* Ba<sub>6</sub>As<sub>2</sub>P<sub>3</sub>S [C2/m]: ML-r2SCAN+rVV10 colour CIELAB (L*) 56.7
* Al<sub>9</sub>Mn<sub>2</sub> [Cmcm]: ML-r2SCAN daylight through a 10 nm film 12.3 %
* CaTlTeBr [R3m]: ML-r2SCAN+rVV10 shifted to the HSE06 gap refractive index at 589 nm (along c) 2.57
* AgPdScPr [Pm]: ML-r2SCAN interband ε2 (1.5 eV) 18.7
* HfSbS [C2/m]: ML-r2SCAN cohesive energy 5.04 eV/atom
* LaY<sub>3</sub>Sc<sub>4</sub>O<sub>12</sub> [R32]: ML-r2SCAN hole density of states mass 2.92 m_e
* GaTlSe<sub>3</sub> [Ama2]: ML-r2SCAN+rVV10 and r2SCAN hole Frohlich coupling 1.94
* Er3Ca2Pt2 [C2/m]: ML-r2SCAN formation energy with spin-orbit coupling -0.80 eV/atom